Estimates, from a fitted model

ML-estimated highest optical phonon frequency [cm⁻¹]
VCs₃Se₄, 366
Yb6Cd3H2S13, 726
KC3, 2333
caesium aluminium hydride (CsAlH₄), 1809
Ti₂MgBa₄Ge₂S₁₃, 479
Mo1.1W0.9Se4, 347
Y₀.₈Sc₀.₂, 172
Mn4Ta2S9, 397
Ge₀.₉₃Sn₀.₀₇, 293
Ca2Eu3CdWO9, 691
Pr₂Rh₁.₉Pt₀.₁O₇, 642
NaP₅H₁₈S₁₉N₂, 2223
Li₀.₈Na₀.₂BrO₃ (R3̄c, no. 167), 838
PtCs₈O₆, 527
La2CuPtO6, 647
Mn2Cr2C10Br2O11, 1813
Rb2Ga2As3, 280
K3Ag2O4, 601
Te5Tl5V6, 238
CuPbO₂, 570
Mn₂Ba₃O₇ (I4/mmm, no. 139), 675
CsI₀.₅₄Cl₀.₄₆, 97.1
Ag₆CrSrGe₃Te₁₃, 242
Cs₀.₉₇Rb₀.₀₃Cl, 111
VCsP₂Se₆, 504
Co₄Ga₂O₉, 709
yttrium ferroborate (YFe₃(BO₃)₄), 1300
MgSrC₂O₆, 1472
CaIr₀.₇₄Rh₀.₂₆O₃, 684
LiAlZnH6, 1841
R-3 InCl3, 311
Al₂Ba₁₀IF₂₅, 532